## NaBa15Cu8O24 (C2)
ML-r²SCAN+U results
formation energy per atom: -2.16 eV atom⁻¹

## Y3Cu3Sb4 (I-43d), vanadium-for-Cu substitution
ML-DD-RSH-CAM results
remark: further charges may be stable
(0/−1) acceptor level above the valence band: 0.37 eV

## MgSi2Se5 (116) surface (I-4m2)
ML-r²SCAN+rVV10 results
E_surf: 0.37 J m-2

## ScMoF7 (Cmcm)
ML-r²SCAN+U results
formation energy per atom: -3.39 eV atom⁻¹

## Cr3SbO7 (Pcc2), V_Cr migration, ion charge: 3, path: the easiest
ML-HSE06 on a learned potential's paths results
migration barrier: 2.90 eV

## GePN3 (100) surface (P21)
ML-r2SCAN results
ionization energy: 7.70 eV

## Si2B6As (Ccce)
ML-r²SCAN+rVV10 results
predicted electronic band gap: 1.74 eV

## Sr2Sn3Bi3 (P-62m)
ML-r²SCAN+rVV10 results
B_0: 38.0 GPa

## β-Al1.5In0.25Ga0.25O3/β-Al1.25Ga0.75O3 on β-AlGaO3(001)
an ML model of a dielectric-dependent hybrid + spin-orbit coupling results
remark: this method failed a lab check
conduction band discontinuity ΔE_c (positive if higher in the second layer): 0.31 eV

## Sc5N4 (C2/m)
ML-r2SCAN results
B_0: 170 GPa

## La2BaIrO6 (P21/c)
ML-PBEsol+U results
high-frequency dielectric constant: 6.23

## RaGaH5 (001) surface (Pmn21)
ML-r2SCAN results
E_surf: 0.27 J m-2

## AlIr7 (111) surface (Fm-3m)
ML-RPBE results
RPBE adsorption energy of N: -0.15 eV

## Ba3In2Ge4Se14 (P-1)
ML-r²SCAN+rVV10 results
electron band mass: 0.89 mₑ

## HfO2 covered by crystalline PtW, interfacial oxygen 4.5 nm⁻²
ML-r2SCAN results
remark: a learned potential made the glass; this method failed a lab check
EWF: 4.98 eV

## CuSiAs3Se8 (R3), (10-17) surface
ML-r²SCAN+rVV10 results
E_surf: 0.27 J m-2